{"formula": "AlSiOxNy glass (Al:Si = 60:40, O:N = 63:37)", "xc": "ML-r²SCAN with HSE06's shift", "remark": "a learned potential made the glass; this method failed a lab check", "estimated optical band gap (Tauc) [eV]": 5.1}
{"formula": "Lu0.54Hf0.4Zr0.06O1.73 glass", "xc": "ML-r²SCAN with HSE06's shift", "remark": "a learned potential made the glass; this method failed a lab check", "estimated optical band gap (Tauc) [eV]": 5.4}
{"formula": "amorphous Nb39Ti26Hf22Ir13 oxide", "xc": "ML-r²SCAN with HSE06's shift", "remark": "a learned potential made the glass; this method failed a lab check", "estimated optical band gap (Tauc) [eV]": 3.9}
{"formula": "amorphous Ge27Te58Se15", "xc": "ML-r²SCAN with HSE06's shift", "remark": "a learned potential made the glass; this method failed a lab check", "estimated optical band gap (Tauc) [eV]": 0.7}
{"formula": "Al0.48Si0.43P0.09O1.805 glass", "xc": "ML-r²SCAN with HSE06's shift", "remark": "a learned potential made the glass; this method failed a lab check", "estimated optical band gap (Tauc) [eV]": 6.5}
{"formula": "Ta0.54Bi0.46O2.04 glass", "xc": "ML-r²SCAN with HSE06's shift", "remark": "a learned potential made the glass; this method failed a lab check", "estimated optical band gap (Tauc) [eV]": 4.0}
{"formula": "amorphous Zn58Si27W15 oxide", "xc": "ML-r²SCAN with HSE06's shift", "remark": "a learned potential made the glass; this method failed a lab check", "estimated optical band gap (Tauc) [eV]": 4.2}
{"formula": "Si0.41B0.41Zr0.18O1.795 glass", "xc": "ML-r²SCAN with HSE06's shift", "remark": "a learned potential made the glass; this method failed a lab check", "estimated optical band gap (Tauc) [eV]": 6.0}
{"formula": "amorphous C53Si47 oxide", "xc": "ML-r²SCAN with HSE06's shift", "remark": "a learned potential made the glass; this method failed a lab check", "estimated optical band gap (Tauc) [eV]": 7.3}
{"formula": "SiYOxNy glass (Si:Y = 81:19, O:N = 50:50)", "xc": "ML-r²SCAN with HSE06's shift", "remark": "a learned potential made the glass; this method failed a lab check", "estimated optical band gap (Tauc) [eV]": 4.7}
{"formula": "amorphous Si62Hf23Sr10Ta5 oxide", "xc": "ML-r²SCAN with HSE06's shift", "remark": "a learned potential made the glass; this method failed a lab check", "estimated optical band gap (Tauc) [eV]": 5.9}
{"formula": "amorphous Si59Zr28P13 oxide", "xc": "ML-r²SCAN with HSE06's shift", "remark": "a learned potential made the glass; this method failed a lab check", "estimated optical band gap (Tauc) [eV]": 5.9}